According to ML-r2SCAN, H and Sr on each other's sites in Sr2HO4 (space group Pbam) (charge: 0) has an antisite pair formation energy (nearby sites) of 2.62 eV.